Formula	Symmetry	System	Theory	Remark	Result
CaPoO3	R3c	-	ML-r²SCAN	-	bulk modulus 58 GPa
LaP5O14	P1	(001) surface	an ML model of the study of adsorption in HSE06+D4 (starting from r2SCAN's structures)	-	adsorption energy of H by HSE06+D4 0.61 eV
Co2LaSiC	Cmcm	-	ML-r²SCAN	-	plasma frequency 2.52 eV
Si2Ge4C3O6	P21	-	ML-r2SCAN+rVV10	-	bulk modulus 79 GPa
WTe2 (001)/LaNbO4 (010), coincidence cell 2	-	-	ML-r2SCAN+rVV10 with HSE06 band edges	this method failed a lab check	electron barrier 2.01 eV
In2AlY8B4Te3Se6	P2/m	-	ML-r2SCAN+rVV10	-	plasma frequency 2.08 eV
amorphous SiO2/HfO2 with an oxide layer of 75% U and 25% Pr	-	-	ML-r²SCAN	a learned potential made the glass; this method failed a lab check; the HfO2 is largely crystalline	threshold shift -0.248 V
lead diselenide	Pa-3	N atom occupying a Se lattice site	ML-r2SCAN+rVV10 with HSE06 band edges	further charges may be stable	transition level above valence band (0/-1) 0.00 eV
Sc18C2O6N9H	Pmmm	(001) surface plane	ML-r²SCAN	-	work function 2.24 eV
YTi2N4	I-42d	neutral N vacancy, N-rich	ML-r²SCAN	-	formation energy -0.78 eV
Bi2MnZrO6	P1	-	ML-r2SCAN+U	-	shear modulus 31.4 GPa
Rh3MoNb8Se15	Cmcm	-	ML-HSE06	-	estimated band gap 0.00 eV